Estimates from a network trained on simulations (not first-principles results):

Within ML-r²SCAN, Al3Ni2Sc [P6/mmm, No. 191] is found to have a ρ × λ (worst axis) of 17.1 ×10⁻¹⁶ Ω m².
Within ML-r²SCAN, Ir3Ni4Ga5Zr2 [P4/mmm, No. 123] is found to have a reflectance at the dip of 46.1 %.
Pd2ThS4 [I41/a] (at 300 K) was studied in ML-r2SCAN+rVV10, where its C_V per unit volume equals 1.87 MJ/(m³ K).
Within ML-r²SCAN, Co0.65B0.26Si0.09 glass (remark: a learned potential made the glass) is found to have a mean bond length ⟨d⟩ of 2.363 angstrom.
MoTaAgO6 [P-31c, No. 163] was studied in ML-r2SCAN shifted to the HSE06 gap, where its photon energy hν at the 10 per micron onset of direct absorption equals 2.63 eV.
Y4Sn2HgSe5 [P4/mmm] was studied in ML-r2SCAN+rVV10, where its Ranganathan–Ostoja-Starzewski anisotropy index equals 1.32.
Ta5Ru4Al [P4/mmm] was studied in ML-r²SCAN, where its imaginary part of the dielectric function at 633 nm equals 24.6.
InMg2AgS4 [I-42m, No. 121] (at 300 K) was studied in ML-r²SCAN, where its phononic part of the thermal conductivity equals 3.12 W/(m·K).
Within ML-r2SCAN+U+rVV10 shifted to the HSE06 gap, C2H9CoNO7P2 [P-1, No. 2] is found to have an Abbe number of 73.
V5Rh6Ti [Pm, No. 6] was studied in ML-r²SCAN, where its maximum spin moment within an atomic sphere equals 1.20 μ_B.
MnLa5Ba5As4S6 [P3, No. 143] was studied in ML-r2SCAN+rVV10, where its ε_2 at 2 eV excluding the intraband (Drude) term equals 2.08.
Within ML-r²SCAN, CrAu3 [Pm-3m, No. 221] is found to have a spin polarisation P(E_F) of 6 %.